# Surrogate-model predictions for possibly hypothetical materials (not simulated directly)

When Ge with an amorphous Hf0.8Sc0.2O1.9 overlayer is calculated with ML-r2SCAN with hybrid band edges (remark: a learned potential made the glass; this method failed a lab check), the electron barrier is 2.72 eV.
When amorphous Nb0.7Er0.3O2.2 on Si is calculated with ML-r2SCAN with hybrid band edges (remark: a learned potential made the glass; this method failed a lab check; 4f levels left out), the electron barrier is 0.37 eV.
When 4H-SiC with an amorphous BeGeO3 overlayer is calculated with ML-r2SCAN with hybrid band edges (remark: a learned potential made the glass; this method failed a lab check), the electron barrier is 0.49 eV.
We ran ML-r2SCAN with hybrid band edges on amorphous Y0.6Pr0.4O1.5 on monolayer MoS2 (remark: a learned potential made the glass; this method failed a lab check; 4f levels left out) and found that its electron barrier is 3.53 eV.
We ran ML-r2SCAN with hybrid band edges on amorphous Tb0.9Lu0.1O0.64N0.27 on GaN (remark: a learned potential made the glass; this method failed a lab check; 4f levels left out) and found that its electron barrier is 0.53 eV.
We ran ML-r2SCAN with hybrid band edges on InGaAs2 with an amorphous AlNbO4 overlayer (remark: a learned potential made the glass; this method failed a lab check) and found that its electron barrier is 1.97 eV.
When GaN with an amorphous Hf0.8Dy0.2O1.63N0.18 overlayer is calculated with ML-r2SCAN with hybrid band edges (remark: a learned potential made the glass; this method failed a lab check; 4f levels left out), the electron barrier is 1.58 eV.
When amorphous Sc0.6Ga0.4O1.5 on InAs is calculated with ML-r2SCAN with hybrid band edges (remark: a learned potential made the glass; this method failed a lab check), the electron barrier is 2.77 eV.
When amorphous Nd0.5Si0.5O1.5N0.17 on GaN is calculated with ML-r2SCAN with hybrid band edges (remark: a learned potential made the glass; this method failed a lab check; 4f levels left out), the electron barrier is 2.47 eV.
We ran ML-r2SCAN with hybrid band edges on 1L-WSe2 with an amorphous Ta0.7P0.3O2.5 overlayer (remark: a learned potential made the glass; this method failed a lab check) and found that its electron barrier is 0.13 eV.
We ran ML-r2SCAN with hybrid band edges on GaN with an amorphous Al0.9La0.1O0.91P0.39 overlayer (remark: a learned potential made the glass; this method failed a lab check) and found that its electron barrier is 2.03 eV.
We ran ML-r2SCAN with hybrid band edges on InGaAs2 with an amorphous Ti0.8Lu0.2O1.9 overlayer (remark: a learned potential made the glass; this method failed a lab check) and found that its electron barrier is 1.60 eV.
We ran ML-r2SCAN with hybrid band edges on InSb with an amorphous B0.5P0.5O1.45N0.36 overlayer (remark: a learned potential made the glass; this method failed a lab check) and found that its electron barrier is 5.02 eV.
When amorphous TiO2 on Si3Ge is calculated with ML-r2SCAN with hybrid band edges (remark: a learned potential made the glass; this method failed a lab check), the electron barrier is 0.26 eV.
When 4H-SiC with an amorphous Mg0.9Hf0.1O1.1 overlayer is calculated with ML-r2SCAN with hybrid band edges (remark: a learned potential made the glass; this method failed a lab check), the electron barrier is -0.03 eV.
When Ga2AsP with an amorphous Al0.7P0.3O1.31N0.33 overlayer is calculated with ML-r2SCAN with hybrid band edges (remark: a learned potential made the glass; this method failed a lab check), the electron barrier is 2.48 eV.